Machine-learning estimates, not calculations

* Fm-3m NbN(100) on Pnma Pt2Ge3(100): ML-predicted r2SCAN+rVV10 work of separation per unit area 1.9 J m-2
* P63/mmc Ru2B3(10-11) on P6/mmm AlB2(0001): ML-predicted r2SCAN+rVV10 work of separation per unit area 4 J m-2
* Pm-3m FeCo(110) on I-42d ZnSiAs2(110): ML-predicted r2SCAN+rVV10 (remark: this method failed a lab check: work of separation) work of separation per unit area 2.6 J m-2
* tetragonal TiAl3(101)/tetragonal Ta2Ni(110) interface: ML-predicted r2SCAN+rVV10 work of separation per unit area 4.3 J m-2
* hexagonal NbSe2(0001)/fcc Au(110) interface: ML-predicted r2SCAN+rVV10 work of separation per unit area 1.2 J m-2
* P4/mmm Ba2Nb5O9(001) on P-3m1 Ge2As2Te5(0001): ML-predicted r2SCAN+rVV10 (remark: this method failed a lab check: work of separation) work of separation per unit area 0.9 J m-2
* β-WP2(010)/hexagonal TaSi2(10-10) interface: ML-predicted r2SCAN+rVV10 work of separation per unit area 2.9 J m-2
* hexagonal LiPd(10-11)/hexagonal NiSb(10-11) interface: ML-predicted r2SCAN+rVV10 work of separation per unit area 2.2 J m-2
* tetragonal CoSn2(100)/cubic Si(100) interface: ML-predicted r2SCAN+rVV10 (remark: this method failed a lab check: work of separation) work of separation per unit area 1.8 J m-2
* cubic SrPd2(110)/Th3P4-type Th3Sb4(110) interface: ML-predicted r2SCAN+rVV10 (remark: this method failed a lab check: work of separation) work of separation per unit area 2.2 J m-2
* R-3m Sb(0001) on F-43m AlP(111)B: ML-predicted r2SCAN+rVV10 (remark: this method failed a lab check: work of separation) work of separation per unit area 0.3 J m-2
* orthorhombic PbCl2(100)/cubic NaF(100) interface: ML-predicted r2SCAN+rVV10 work of separation per unit area 0.2 J m-2
* C40 NbGe2(0001)/tetragonal AcOCl(001) interface: ML-predicted r2SCAN+rVV10 (remark: this method failed a lab check: work of separation) work of separation per unit area 0.8 J m-2
* CsCl-type TmTl(110)/hexagonal TiB2(0001) interface: ML-predicted r2SCAN+rVV10 work of separation per unit area 3.5 J m-2
* C49 ZrSi2(001)/hexagonal Re(10-10) interface: ML-predicted r2SCAN+rVV10 work of separation per unit area 4 J m-2
* Pm-3m ThTe(110) on Fm-3m Co2MnSi(110): ML-predicted r2SCAN+rVV10 work of separation per unit area 2.8 J m-2
* tetragonal CuAu(001)/NaCl-type HoS(100) interface: ML-predicted r2SCAN+rVV10 work of separation per unit area 2.1 J m-2
* fluorite-type DyH2(110)/Ruddlesden-Popper Ba2ZrS4(001) interface: ML-predicted r2SCAN+rVV10 (remark: this method failed a lab check: work of separation) work of separation per unit area 0.9 J m-2
* cubic AuZn(111)/hexagonal Pt2B(0001) interface: ML-predicted r2SCAN+rVV10 work of separation per unit area 3.1 J m-2
* I4/mmm Rb2CaH4(001) on P-4m2 InGaSb2(100) [zincblende (110)]: ML-predicted r2SCAN+rVV10 work of separation per unit area 0.3 J m-2
* delafossite PtCoO2(0001)/orthorhombic Zr3AlN(001) interface: ML-predicted r2SCAN+rVV10 work of separation per unit area 6.2 J m-2
* orthorhombic Sc2Se3(001)/tetragonal AlInP2(112) [zincblende (110)] interface: ML-predicted r2SCAN+rVV10 work of separation per unit area 1.2 J m-2
* cubic RuAl(110)/rhombohedral GaF3(01-12) interface: ML-predicted r2SCAN+rVV10 (remark: this method failed a lab check: work of separation) work of separation per unit area 0.7 J m-2
* tetragonal Zr5Te4(100)/tetragonal ZrH2(101) interface: ML-predicted r2SCAN+rVV10 work of separation per unit area 0.7 J m-2
* hexagonal ScB2(10-11)/CrB-type TaB(001) interface: ML-predicted r2SCAN+rVV10 work of separation per unit area 6.6 J m-2
* hexagonal Zr(10-10)/cubic HfW2(111) interface: ML-predicted r2SCAN+rVV10 work of separation per unit area 5.9 J m-2
* P4132 Mo3Al2C(100) on Pnma TiSi(110): ML-predicted r2SCAN+rVV10 work of separation per unit area 3.5 J m-2
* Fm-3m Pt(111) on R-3c Cr2O3(10-11): ML-predicted r2SCAN+rVV10 (remark: this method failed a lab check: work of separation) work of separation per unit area 1.8 J m-2
* orthorhombic Sr2PdO3(001)/rhombohedral KNdS2(0001) interface: ML-predicted r2SCAN+rVV10 work of separation per unit area 0.5 J m-2
* cubic YPd3(111)/L12 ThRh3(100) interface: ML-predicted r2SCAN+rVV10 work of separation per unit area 3.4 J m-2
* TaN(10-10) [P-6m2]/rhombohedral Bi2Se3(0001) interface: ML-predicted r2SCAN+rVV10 (remark: this method failed a lab check: work of separation) work of separation per unit area 0.3 J m-2
* film of Ru(0001) on Ta-terminated ε-Fe2N-type Ta2N(10−11): ML-predicted r2SCAN+rVV10 (remark: this method has passed no lab check, and failed one on pairs that react) interface separation energy 5.4 J m-2